All values below are estimates from a machine-learned model of what the named method would give, not calculations or measurements. Some random noise has been added.

For the first-neighbour pair formed by Cu at a site normally held by Si and Ga occupying one Ge site in SiGe, ordered as zinc blende (the real alloy is random), we find the ML-predicted HSE06 neutral-state binding energy to be 0.5 eV.
Here the interstitial-to-cluster binding energy for the complex formed when a single N interstitial joins the dopant-decorated vacancy B2V in Ge (remark: all defects neutral) is given by ML-predicted HSE06 as 3.6 eV.
With the ML-predicted HSE06 functional, the pair binding energy for Ti at an interstitial site adjacent to substitutional Nb on the Si site in SiC (P63mc) (remark: all defects neutral) works out to 1.54 eV.
This section concerns a single Zn interstitial immediately neighbouring one H atom in an interstitial position in α-quartz SiO2, whose neutral complex binding energy in ML-predicted HSE06 is 1.86 eV.
ML-predicted r2SCAN+rVV10 relaxed separation work for AgMg(110) in contact with rutile-type IrO2(100) across an interface containing 3.5 atoms of Cr per square nanometre (remark: this method has passed no lab check, and failed one on pairs that react): 3.6 J/m².
At the ML-predicted HSE06 level, the interstitial binding energy (relative to the existing neutral cluster and a distant neutral interstitial, positive if bound) for the defect in Ge (Fd-3m) made by adding a single Ag interstitial to a complex of one vacancy and three As on adjoining lattice sites is 3.4 eV.
Question: For Sb occupying one O site with C on the O sublattice as its nearest neighbour in SnO, what is the pairing energy (isolated neutral defects minus neutral pair, positive if bound) in ML-predicted HSE06? Answer: 0.62 eV.
ML-predicted r2SCAN work of separation for Ti(0001) bonded to rutile-type ZnF2(100) with B at an areal density of 13.7 nm^-2 in between (remark: not checked against measurements): 0.7 J/m2.
